According to ML-r²SCAN, amorphous Al38B34Si20Ba8 oxynitride with 33% N (remark: a learned potential made the glass) has a DC dielectric constant of 7.44. At the ML-r2SCAN+rVV10 level, 1L-BiOCl contacted by IrO2(110) shows an unrelaxed work of adhesion of 0.82 J/m2. According to ML-r²SCAN, La3Y10SbPtO24 in P-31c, #163 has an ε_inf of 4.22. According to ML-r²SCAN, GaRuNi6 in P4/mmm, #123 has a formation energy of -0.07 eV/atom. At the ML-r²SCAN level, SrPd3Ga9 in C2/m, #12 shows a formation energy of -0.41 eV/atom. According to ML-r²SCAN, TaCr2Mo in P4/mmm, #123 has a free-carrier plasma frequency of 6.05 eV. At the ML-r2SCAN+rVV10 level, the (10-10) surface of LiTlSrF6 in P-31c shows an ionization energy of 8.51 eV. At the ML-r²SCAN level, YPd5Mg in P4/mmm, #123 shows an incompressibility of 125 GPa. At the ML-r2SCAN, from the Fermi surface level, NaBa3Ta4O12 in Im-3m, #229 shows an average Drude plasma frequency of 4.21 eV. At the ML-r2SCAN+rVV10 level, Fm-3m Li2S(110) on I4/mmm Rb2CaH4(001) (remark: this method failed a lab check) shows a W_sep of 0.39 J/m2. At the ML-r2SCAN+rVV10 with HSE06 band edges level, I41md NbP(001) on Pnma LaYO3(100) (remark: this method failed a lab check) shows a φBn of 2.15 eV. At the ML-r2SCAN+rVV10 level, Hf4Nb3Cr2S18 in P-1 shows a formation energy of -1.38 eV/atom. According to ML-r²SCAN, HfO2 with a crystalline Re3W overlayer (remark: a learned potential made the glass; this method failed a lab check) has an effective work function of the metal on the dielectric of 4.26 eV. According to ML-r2SCAN+U, Zn2Mn(PO4)2·4H2O in P21/c, #14 has a predicted energy band gap of 3.62 eV. According to ML-HSE, Bi2Th2O7 in Fd-3m, #227 has a predicted energy band gap of 3.51 eV. At the ML-r2SCAN+rVV10 with HSE06 band edges level, Al on Mg's site in Mg2TeSe in I-42d (remark: further charges may be stable) shows an E(+1/0) - E_VBM of 2.93 eV.